Estimates from a network trained on simulations for materials that may not exist.

ML-r2SCAN with HSE06 band edges gives Sm on Sc's site in SmScO3 in Pnma (in the growth that favours it most) (remark: further charges may be stable) a defect formation energy ΔHD,q (q = +2, EF = EV) of 0.63 eV. ML-r2SCAN+rVV10 with HSE06 band edges gives a V(Ge) center in triclinic ordered GeSe0.25S0.75 in P-1 (in the growth regime where the defect forms most readily) (remark: further charges may be stable) a defect formation energy ΔHD,q (q = +2, EF = EV) of 1.99 eV. ML-r2SCAN+rVV10 with HSE06 band edges predicts that a vanadium substitutional on praseodymium in cubic NaPrTe2 in Fd-3m (in the growth regime where the defect forms most readily) (remark: further charges may be stable) has a defect formation energy ΔHD,q (q = +2, EF = EV) of 1.01 eV. ML-r2SCAN with HSE06 band edges gives a N(i) center in monoclinic BaCeN2 in Cm (in the growth regime where the defect forms most readily) (remark: further charges may be stable) a defect formation energy ΔHD,q (q = +2, EF = EV) of 0.28 eV. ML-r2SCAN with HSE06 band edges predicts that a V(As) center in monoclinic Mg2Sn2As3P in C2 (in the growth regime where the defect forms most readily) (remark: further charges may be stable) has a defect formation energy ΔHD,q (q = +2, EF = EV) of 1.59 eV. ML-r2SCAN with HSE06 band edges predicts that Ho on Y's site in Y3ONS2 in C2/m (in the growth that favours it most) (remark: further charges may be stable) has a defect formation energy ΔHD,q (q = +2, EF = EV) of 0.32 eV. ML-r2SCAN with HSE06 band edges predicts that a Lu(Ga) center in triclinic Lu5GaTe9 in P-1 (in the growth regime where the defect forms most readily) (remark: further charges may be stable) has a defect formation energy ΔHD,q (q = +2, EF = EV) of 1.36 eV. ML-r2SCAN with HSE06 band edges predicts that a Mg(Am) center in monoclinic Am2Ti2O7 in C2/m (in the growth regime where the defect forms most readily) (remark: further charges may be stable) has a defect formation energy ΔHD,q (q = +2, EF = EV) of 1.23 eV. ML-r2SCAN with HSE06 band edges predicts that a Mn(Sb) center in rhombohedral Ba4MgV2Ga4Sb2O19 in R-3 (in the growth regime where the defect forms most readily) (remark: further charges may be stable) has a defect formation energy ΔHD,q (q = +2, EF = EV) of -0.04 eV. ML-r2SCAN with HSE06 band edges gives a Ta(i) center in monoclinic LuTaO4 in P2/c (in the growth regime where the defect forms most readily) (remark: further charges may be stable) a defect formation energy ΔHD,q (q = +2, EF = EV) of -3.10 eV. ML-r2SCAN with HSE06 band edges gives a V(Ca) center in monoclinic Ca3Ce2ZrN6 in C2/m (in the growth regime where the defect forms most readily) (remark: further charges may be stable) a defect formation energy ΔHD,q (q = +2, EF = EV) of 2.62 eV. ML-r2SCAN+rVV10 with HSE06 band edges gives a V(Se) center in orthorhombic Rb3TaSe4 in Pnma (in the growth regime where the defect forms most readily) (remark: further charges may be stable) a defect formation energy ΔHD,q (q = +2, EF = EV) of -0.71 eV. ML-r2SCAN with HSE06 band edges gives a N(S) center in orthorhombic Mg2GeS4 in Pnma (in the growth regime where the defect forms most readily) (remark: further charges may be stable) a defect formation energy ΔHD,q (q = +2, EF = EV) of 2.53 eV. ML-r2SCAN with HSE06 band edges gives a Mn(Ca) center in monoclinic Ca3Al2N4 in C2/c (in the growth regime where the defect forms most readily) (remark: further charges may be stable) a defect formation energy ΔHD,q (q = +2, EF = EV) of -1.19 eV. ML-r2SCAN with HSE06 band edges predicts that a N(O) center in tetragonal YOF in P4/nmm (in the growth regime where the defect forms most readily) (remark: further charges may be stable) has a defect formation energy ΔHD,q (q = +2, EF = EV) of -1.98 eV. ML-r2SCAN with HSE06 band edges predicts that Ba vacancy in MgBa3Se4 in P-43m (in the growth that favours it most) (remark: further charges may be stable) has a defect formation energy ΔHD,q (q = +2, EF = EV) of 1.05 eV.